Estimates for ideal, clean interfaces

We ran estimated r2SCAN+rVV10 on the cubic V3Si(100)/cubic HoTl(100) interface and found that its work of separation is 3.2 J/m^2.

We ran estimated r2SCAN+rVV10 on the hexagonal TiB2(10-12)/TaN(11-20) [P-62m] interface and found that its work of separation is 3.24 J/m^2.

When the fcc Cu(111)/cubic FeRh(110) interface is calculated with estimated r2SCAN+rVV10, the work of separation is 3.59 J/m^2.

We ran estimated r2SCAN+rVV10 on the Chevrel-phase Mo3Te4(01-12)/tetragonal YB4(100) interface and found that its work of separation is 1.03 J/m^2.

We ran estimated r2SCAN+rVV10 on the cubic LuRh2(111)/hexagonal Ta4AlC3(0001) interface and found that its work of separation is 5.33 J/m^2.

When R-3m RbSmS2(0001) on F-43m InP(110) is calculated with estimated r2SCAN+rVV10, the work of separation is 0.22 J/m^2.

When the orthorhombic Sb2S3(100)/cubic Rb2S(110) interface is calculated with estimated r2SCAN+rVV10, the work of separation is 0.55 J/m^2.

We ran estimated r2SCAN+rVV10 on the tetragonal Nb5Si3(100)/tetragonal Pd4S(001) interface and found that its work of separation is 4.91 J/m^2.

We ran estimated r2SCAN+rVV10 on the rock-salt KF(100)/cubic AlP(110) interface and found that its work of separation is 0.63 J/m^2.

We ran estimated r2SCAN+rVV10 on the stannite Cu2CdGeTe4(001)/tetragonal CdZnTe2(100) [zincblende (110)] interface and found that its work of separation is 0.36 J/m^2.

When Na(110) on TiB(101) (FeB structure) is calculated with estimated r2SCAN+rVV10 (remark: this method has passed no lab check, and failed one on pairs that react), the work of separation is 1.34 J/m^2.

When Fm-3m NdSb(100) on Fd-3m Ca2Ta2O7(100) is calculated with estimated r2SCAN+rVV10 (remark: this method failed a lab check: work of separation), the work of separation is 1.02 J/m^2.